Estimated by a model fitted to DFT

Q: What does ML-estimated HSE06 hybrid DFT give for a nearest-neighbor P_In–Hf_In pair in zinc-blende InP?
A: The binding energy Eb for neutral pair from neutral constituents (positive means attraction) is 0.27 eV.

Task: estimate the surrogate HSE06 hybrid DFT result for a nearest-neighbor Re_Be–Mg_Be pair in alpha-BeO.
Answer: binding energy Eb for Mg_Be[0] + Re_Be[0] -> (Mg_Be-Re_Be)[0] (positive means attraction) 0.38 eV